According to ML-r2SCAN+rVV10 with HSE06 band edges, Fm-3m SrO(100) on R-3m BaNiF6(10-10) has a valence offset (film less substrate) of 2.8 eV.
According to ML-r2SCAN+rVV10 with HSE06 band edges, P-4m2 Si3Ge(110) [diamond structure (100)] on C2/m As2Te3(001), fit 2 has a valence offset (film less substrate) of -0.1 eV.
At the ML-r2SCAN+rVV10 with HSE06 band edges level, Fm-3m Li2S(110) on R-3 CaSnO3(10-14) shows a valence offset (film less substrate) of 1.7 eV.
At the ML-r2SCAN+rVV10 with HSE06 band edges level, a LiH (100) (Fm-3m)/ZnAl2Te4 (001) (I-4) heterostructure, coincidence cell 3 shows a valence offset (film less substrate) of -1.2 eV.
According to ML-r2SCAN+rVV10 with HSE06 band edges, an As2Te3 (100) (C2/m)/SrUO4 (01-12) (R-3m) heterostructure, coincidence cell 3 has a valence offset (film less substrate) of 2.2 eV.
According to ML-r2SCAN+rVV10 with HSE06 band edges, a CuGaSe2 (110) (I-42d)/Cu3VS4 (110) (P-43m) heterostructure has a valence offset (film less substrate) of 0.1 eV.
At the ML-r2SCAN+rVV10 with HSE06 band edges level, P-3m1 CaCd2Sb2(0001) on P-3m1 CaMg2As2(0001) shows a valence offset (film less substrate) of 0.6 eV.
According to ML-r2SCAN+rVV10 with HSE06 band edges, a Bi2Se3 (0001) (R-3m)/Bi2Te2S (0001) (R-3m) heterostructure has a valence offset (film less substrate) of -0.4 eV.